Estimates from a network trained on simulations for real and hypothetical materials (not first-principles results).

two-layer InCl₂ by ML-r²SCAN+rVV10 (remark: this method failed a lab check) → W_sep 0.201 J m⁻²
Mo₂NiSr₂Ba₃O₁₂ (space group I4/m) by ML-r²SCAN and HSE06 → static dielectric constant κ 25.8
GaZn₆Mg₈Sb (space group I4mm) by ML-r²SCAN → formation energy per atom -0.08 eV/atom
Ti₂₁.₄Mg₉B₇.₁O₆₂.₅ glass by ML-r²SCAN (remark: a learned potential made the glass) → static dielectric constant ε0 18.5